Approximate values from a learned model for real and hypothetical materials (not calculations).

When MgWNi6 (#194) is calculated with ML-r²SCAN, the shear modulus is 100 GPa.
We ran ML-r²SCAN on LaPd2GeP (#107) and found that its shear modulus is 55 GPa.
When FeRuAuGa (#216) is calculated with ML-r²SCAN, the shear modulus is 41.3 GPa.
We ran ML-r²SCAN on HfNb2C3 (#129) and found that its shear modulus is 212 GPa.